A fitted model's guesses for possibly hypothetical materials

With ML-hybrid DFT (HSE06), we obtain for GaGe6As(110) surface (space group I-42m) (from the bulk band edges) an ionisation energy of 4.87 eV.
Calculations on Cu2ZnBe4Mg2Si3Se12(001) surface (space group P-42m) (from the bulk band edges) with ML-hybrid DFT (HSE06) yield an ionisation energy of 5.44 eV.
With ML-hybrid DFT (HSE06), we obtain for the (101) surface of SrMnAsF (space group P4/nmm) (from the bulk band edges) an ionisation energy of 3.86 eV.
Calculations on the (110) surface of GeSiSe4 (space group Pmna) (from the bulk band edges) with ML-hybrid DFT (HSE06) yield an ionisation energy of 6.44 eV.